| compound | theory | remark | Schottky barrier Φ_n [eV] |
|---|---|---|---|
| Fm-3m Rh(100) on P42/nmc ZrO2(100) | ML-r2SCAN+rVV10 with HSE06 band edges | this method failed a lab check | 2.3 |